Estimates, from a fitted model

ML-estimated κ_L [W/(m K)]
AgGe2Ba: 1.25